the AlSiTe3 bilayer was studied in ML-r2SCAN+rVV10 (remark: this method failed a lab check), where its work of separation W_sep equals 0.25 J m-2. Within ML-r2SCAN+rVV10, 2L-AgBiP2Se6 (SG 148) (remark: this method failed a lab check) is found to have a work of separation W_sep of 0.26 J m-2. the GeCl2 bilayer was studied in ML-r2SCAN+rVV10 (remark: this method failed a lab check), where its work of separation W_sep equals 0.21 J m-2. Within ML-r2SCAN+rVV10, the CaB2N2H10 bilayer (remark: this method failed a lab check) is found to have a work of separation W_sep of 0.28 J m-2. Within ML-r2SCAN+rVV10, the NiCl2O8 bilayer (remark: this method failed a lab check) is found to have a work of separation W_sep of 0.19 J m-2. the SiP2S6 bilayer was studied in ML-r2SCAN+rVV10 (remark: this method failed a lab check), where its work of separation W_sep equals 0.26 J m-2. the ZnTl2Te4 bilayer was studied in ML-r2SCAN+rVV10 (remark: this method failed a lab check), where its work of separation W_sep equals 0.32 J m-2. Within ML-r2SCAN+rVV10, the SiSb2Se4 bilayer (remark: this method failed a lab check) is found to have a work of separation W_sep of 0.31 J m-2. Within ML-r2SCAN+rVV10, the NbPbSe5 bilayer (remark: this method failed a lab check) is found to have a work of separation W_sep of 0.36 J m-2. the ScCl3 bilayer was studied in ML-r2SCAN+rVV10 (remark: this method failed a lab check), where its work of separation W_sep equals 0.16 J m-2. the NbCoTe2 bilayer was studied in ML-r2SCAN+rVV10 (remark: this method failed a lab check), where its work of separation W_sep equals 0.37 J m-2. the Zn3In2Se6 bilayer was studied in ML-r2SCAN+rVV10 (remark: this method failed a lab check), where its work of separation W_sep equals 0.35 J m-2. the TaTcTe4 bilayer was studied in ML-r2SCAN+rVV10 (remark: this method failed a lab check), where its work of separation W_sep equals 0.35 J m-2. bilayer ZrTiSe4 was studied in ML-r2SCAN+rVV10 (remark: this method failed a lab check), where its work of separation W_sep equals 0.31 J m-2. the CaHfBr6 bilayer was studied in ML-r2SCAN+rVV10 (remark: this method failed a lab check), where its work of separation W_sep equals 0.20 J m-2. the PtPS bilayer was studied in ML-r2SCAN+rVV10 (remark: this method failed a lab check), where its work of separation W_sep equals 0.43 J m-2. Within ML-r2SCAN+rVV10, bilayer VPt2Hf3 (remark: this method failed a lab check) is found to have a work of separation W_sep of 0.41 J m-2. the GaOCl bilayer was studied in ML-r2SCAN+rVV10 (remark: this method failed a lab check), where its work of separation W_sep equals 0.21 J m-2. Within ML-r2SCAN+rVV10, the NbFeTe4 bilayer (remark: this method failed a lab check) is found to have a work of separation W_sep of 0.36 J m-2. bilayer NbAlTe2 was studied in ML-r2SCAN+rVV10 (remark: this method failed a lab check), where its work of separation W_sep equals 0.32 J m-2. the WCu2S4 bilayer was studied in ML-r2SCAN+rVV10 (remark: this method failed a lab check), where its work of separation W_sep equals 0.28 J m-2. Within ML-r2SCAN+rVV10, the V2S bilayer (remark: this method failed a lab check) is found to have a work of separation W_sep of 0.52 J m-2. the V2AgS4 bilayer was studied in ML-r2SCAN+rVV10 (remark: this method failed a lab check), where its work of separation W_sep equals 0.44 J m-2. the VSe bilayer was studied in ML-r2SCAN+rVV10 (remark: this method failed a lab check), where its work of separation W_sep equals 0.38 J m-2. Within ML-r2SCAN+rVV10, bilayer Mg(OH)2 (remark: this method failed a lab check) is found to have a work of separation W_sep of 0.55 J m-2. bilayer CoCl3 was studied in ML-r2SCAN+rVV10 (remark: this method failed a lab check), where its work of separation W_sep equals 0.21 J m-2. Within ML-r2SCAN+rVV10, the AgNH3I bilayer (remark: this method failed a lab check) is found to have a work of separation W_sep of 0.30 J m-2. the TaRuSe4 bilayer was studied in ML-r2SCAN+rVV10 (remark: this method failed a lab check), where its work of separation W_sep equals 0.36 J m-2. the HfS2 bilayer was studied in ML-r2SCAN+rVV10 (remark: this method failed a lab check), where its work of separation W_sep equals 0.27 J m-2. Within ML-r2SCAN+rVV10, the Co2Br bilayer (remark: this method failed a lab check) is found to have a work of separation W_sep of 0.32 J m-2. the WSe2 bilayer was studied in ML-r2SCAN+rVV10 (remark: this method failed a lab check), where its work of separation W_sep equals 0.35 J m-2. the TaTe2 bilayer was studied in ML-r2SCAN+rVV10 (remark: this method failed a lab check), where its work of separation W_sep equals 0.41 J m-2.